Estimated by a model fitted to DFT

[estimated r2SCAN+rVV10] R-3m LiPb(10-11) on Pnma Ca2Si(001) (remark: this method failed a lab check: work of separation): work of separation = 1.1 J/m^2
[estimated r2SCAN+rVV10] Pt(111)/Al-terminated γ-LiAlO2-type LiAlO2(101) (remark: this method failed a lab check: a work of adhesion's change between two substrates): work of separation = 1.45 J/m^2
[estimated r2SCAN+rVV10] hexagonal Pt2Si3(0001)/rhombohedral Ni3S2(10-11): work of separation = 1.62 J/m^2
[estimated r2SCAN+rVV10] body-centered cubic K(110)/monoclinic Sr2B2O5(101) (remark: this method failed a lab check: work of separation): work of separation = 0.54 J/m^2